Q: What does ML-DFT (r2SCAN) give for LaMgPdSn2 in I-4m2?
A: The imaginary part of the interband dielectric function at 2 eV is 17.

Q: What does ML-DFT (r2SCAN) give for Mg9AgIn2 in No. 123?
A: The imaginary part of the interband dielectric function at 2 eV is 13.

Task: estimate the ML-DFT (r2SCAN) result for TlAu2Ga8 in No. 12.
Answer: imaginary part of the interband dielectric function at 2 eV 30

Q: What does ML-DFT (r2SCAN) give for SrCaCu4SbP3 in No. 160?
A: The imaginary part of the interband dielectric function at 2 eV is 7.